M'-TmTaO₄ by ML-r²SCAN → electronic contribution to the dielectric constant from r2SCAN 4.34
orthorhombic BeN₆O₁₄ (space group Fdd2) by ML-r²SCAN → ion-clamped dielectric constant 2.41
KRb2LiSn2O4 (space group I213) by ML-r²SCAN → ion-clamped dielectric constant 3.74
cubic Mg₁₂Zn₃IrTe₁₆ (space group I-43m) by ML-HSE06, on the structure from r2SCAN+rVV10 → ion-clamped dielectric constant 5.57
orthorhombic CaTiF₆ (space group Cmme) by ML-r²SCAN → ion-clamped dielectric constant 2.25
monoclinic Al₉Rh₃O₁₆F₄ (space group P2₁) by ML-r²SCAN → electronic contribution to the dielectric constant from r2SCAN 3.85
tetragonal Sr₅Zn₅Br₂N₅F₃ (space group P4₃2₁2) by ML-HSE → ion-clamped dielectric constant 4.11
monoclinic Ba₂CaAl₂P₄ (space group C2/m) by ML-HSE → ion-clamped dielectric constant 7.91
hexagonal RbAgTe (space group P6₃/mmc) by ML-r²SCAN → electronic contribution to the dielectric constant from r2SCAN 6.43
tetragonal LaVInAsO₈ (space group I-4) by ML-r²SCAN → electronic contribution to the dielectric constant from r2SCAN 4.23
orthorhombic SrGe₂O₅ (space group Cmce) by ML-r²SCAN → electronic contribution to the dielectric constant from r2SCAN 3.62
triclinic Be₂Ga₆Hg₄Ge₃Te₉ (space group P-1) by ML-r2SCANh → ion-clamped dielectric constant 11.6